Estimates for ideal, clean interfaces

Calculations on Sr2Nb2O7(010)/Ga2AsP(112) [zincblende (110)] with ML-predicted r2SCAN+rVV10 yield a work of separation of 0.9 J/m². With ML-predicted r2SCAN+rVV10, we obtain for WSe2(0001)/ilmenite-type CaSnO3(0001) a work of separation of 0.4 J/m². Calculations on TbHg(110)/Ta2N(0001) with ML-predicted r2SCAN+rVV10 yield a work of separation of 3.4 J/m². With ML-predicted r2SCAN+rVV10, we obtain for Pt2Ge3(100)/BaPbO3(110) (remark: this method failed a lab check: work of separation) a work of separation of 2.2 J/m².